Within ML-r2SCAN, orthorhombic Ca$_3$Ge$_4$Ir$_5$Pt$_2$ (No. 69) is found to have an electronic DOS g(E$_F$) of 0.445 per eV per atom.